Estimated by a model fitted to DFT

{"compound": "TiO2", "space_group": "P42/mnm", "system": "vanadium migration by the interstitial mechanism, rutile, charge +2", "method": "ML-predicted HSE06", "migration barrier [eV]": 1.42}
{"compound": "theta-Al2O3", "space_group": "C2/m", "system": "F on O's site next to Sc on Al's site", "method": "surrogate HSE06", "binding energy (positive means attraction) for (F_O-Sc_Al)^{-1} formed from F_O^{-1} + Sc_Al^{0} [eV]": 0.96}
{"compound": "beta-Ga2O3", "system": "S atom occupying an O lattice site complexed with a Mo atom occupying a Ga lattice site (SO–MoGa)", "method": "ML-predicted HSE06", "binding energy (positive means attraction) for neutral pair from neutral constituents [eV]": 0.06}
{"compound": "h-BN", "space_group": "P63/mmc", "system": "B on N's site next to P on B's site", "method": "estimated HSE06", "binding energy (positive means attraction) for (B_N-P_B)^{+2} formed from B_N^{0} + P_B^{+2} [eV]": 1.61}
{"compound": "AlAs", "system": "Te atom occupying an As lattice site complexed with a Na atom occupying an Al lattice site (TeAs–NaAl)", "method": "ML-HSE06", "binding energy (positive means attraction) for EF = Ev + Eg/2 [eV]": 1.03}
{"compound": "GaP", "system": "Se atom occupying a P lattice site complexed with a Be atom occupying a Ga lattice site (SeP–BeGa)", "method": "surrogate HSE06", "binding energy (positive means attraction) for neutral pair from neutral constituents [eV]": 2.85}
{"compound": "A-La2O3", "system": "vanadium interstitial defect complexed with a P atom occupying an O lattice site", "method": "ML-predicted HSE06", "remark": "shallow levels aren't counted", "(+4/+2) defect level below the bottom of the conduction band [eV]": 2.99}
{"compound": "monoclinic HfO2", "space_group": "P21/c", "system": "Sr atom occupying a Hf lattice site complexed with a Cd atom occupying a Hf lattice site (SrHf–CdHf)", "method": "surrogate HSE06", "remark": "shallow levels aren't counted", "(0/−1) defect level below the bottom of the conduction band [eV]": 4.73}
{"compound": "GaAs", "system": "Zr atom occupying a Ga lattice site complexed with a Si atom occupying a Ga lattice site (ZrGa–SiGa)", "method": "ML-HSE06", "binding energy (positive means attraction) for neutral pair from neutral constituents [eV]": -0.22}
{"compound": "Cu2O", "space_group": "Pn-3m", "system": "Pt migration by the interstitial mechanism, cuprite, charge 0", "method": "ML-estimated HSE06", "migration barrier [eV]": 0.86}
{"compound": "2H-MoS2", "space_group": "P63/mmc", "system": "Mg on Mo's site next to interstitial H", "method": "ML-predicted HSE06", "remark": "shallow levels aren't counted", "(−1/−2) defect level above the top of the valence band [eV]": 1}
{"compound": "CuAu-I ordered GaInAs2", "system": "Si atom occupying an In lattice site complexed with a Mg atom occupying an In lattice site (SiIn–MgIn), alloy in an ordered configuration", "method": "estimated HSE06", "binding energy (positive means attraction) for EF = Ev + Eg/2 [eV]": 0.27}
{"compound": "AlN", "system": "N vacancy complexed with a Sn atom occupying an Al lattice site (VN–SnAl)", "method": "ML-predicted HSE06", "binding energy (positive means attraction) for (Sn_Al-V_N)^{-2} formed from Sn_Al^{-1} + V_N^{-1} [eV]": 2.97}
{"compound": "4H-SiC", "system": "P diffusing interstitially, q=+5", "method": "estimated r2SCAN", "migration barrier [eV]": 2.99}
{"compound": "MgO", "system": "Ni interstitial defect complexed with a H interstitial defect (Ni_i–H_i)", "method": "ML-HSE06", "binding energy (positive means attraction) for (H_i-Ni_i)^{+3} formed from H_i^{+1} + Ni_i^{+2} [eV]": -0.63}
{"compound": "ZnSe", "system": "S diffusing interstitially, q=+2", "method": "ML-r2SCAN", "migration barrier [eV]": 0.84}
{"compound": "2H-WSe2", "system": "Ni interstitial defect complexed with the Se vacancy (Ni_i–V_Se)", "method": "surrogate HSE06", "remark": "shallow levels aren't counted", "(+1/0) defect level above the top of the valence band [eV]": 0.36}
{"compound": "monoclinic ZrO2", "system": "Cu interstitial defect complexed with a Cr interstitial defect (Cu_i–Cr_i)", "method": "ML-predicted HSE06", "binding energy (positive means attraction) for (Cr_i-Cu_i)^{+5} formed from Cr_i^{+3} + Cu_i^{+2} [eV]": -0.81}
{"compound": "ZnTe", "system": "H diffusing interstitially, q=+1", "method": "surrogate r2SCAN", "migration barrier [eV]": 0.46}
{"compound": "monoclinic ZrHfO4", "space_group": "Pc", "system": "W atom occupying a Hf lattice site complexed with a C atom occupying a Zr lattice site (WHf–CZr), alloy in an ordered configuration", "method": "ML-estimated HSE06", "remark": "shallow levels aren't counted", "(+1/0) defect level above the top of the valence band [eV]": 3.67}
{"compound": "zinc-blende InP", "space_group": "F-43m", "system": "C on In's site next to C on P's site", "method": "ML-estimated HSE06", "binding energy (positive means attraction) for n-type limit, EF = Ec [eV]": 0.7}
{"compound": "GaN", "system": "N vacancy complexed with an Y atom occupying a Ga lattice site (VN–YGa)", "method": "ML-predicted HSE06", "binding energy (positive means attraction) for (Y_Ga-V_N)^{+2} formed from Y_Ga^{0} + V_N^{+2} [eV]": 0.56}
{"compound": "zinc-blende BAs", "system": "diffusion of the Ti_B-V_B complex, q=-2", "method": "ML-estimated HSE06", "migration barrier [eV]": 3.84}
{"compound": "c-In2O3", "system": "Ti atom occupying an In lattice site complexed with an Ag atom occupying an In lattice site (TiIn–AgIn)", "method": "estimated HSE06", "remark": "shallow levels aren't counted", "(+2/+1) defect level above the top of the valence band [eV]": 0.22}